modderite (cobalt arsenide) / ML-DFT (r2SCAN) / c_v at 298 K 0.344 J g⁻¹ K⁻¹
CuGaSiSe4 (space group I-4) / ML-DFT (r2SCAN) / c_v at 298 K 0.338 J g⁻¹ K⁻¹
Sn2Mn(PO4)2 (space group P21/c) / ML-r²SCAN+U / c_v at 298 K 0.469 J g⁻¹ K⁻¹
SrLa3Cu4Si5Pd11 (space group Immm, No. 71) / ML-DFT (r2SCAN) / c_v at 298 K 0.272 J g⁻¹ K⁻¹
In2HgTe4 (space group I-4, No. 82) / ML-r²SCAN+rVV10 / c_v at 298 K 0.181 J g⁻¹ K⁻¹
Ir2Fe2Tb (space group I4/mmm, No. 139) / ML-DFT (r2SCAN) / c_v at 298 K 0.179 J g⁻¹ K⁻¹
Sn2H3CNbO3I2 (space group P-1) / ML-r²SCAN+rVV10 / c_v at 298 K 0.330 J g⁻¹ K⁻¹
strontium amide (Sr(NH2)2) (space group P21/c, No. 14) / ML-DFT (r2SCAN) / c_v at 298 K 0.883 J g⁻¹ K⁻¹